Estimates for ideal, clean interfaces

When cubic CoSi<sub>2</sub>(111) grown on tetragonal IrO<sub>2</sub>(110) is calculated with estimated r2SCAN+rVV10, the work of separation is 3.19 J/m².

We ran estimated r2SCAN+rVV10 on P-6m2 NbN(10-11) on P63/mmc Hf(0001) and found that its work of separation is 4.12 J/m².

When cubic YZn(100) grown on cubic Li(100) is calculated with estimated r2SCAN+rVV10, the work of separation is 1.94 J/m².

We ran estimated r2SCAN+rVV10 on Pm-3m TiTc(100) on Fm-3m GeTe(111) (remark: this method failed a lab check: work of separation) and found that its work of separation is 3.05 J/m².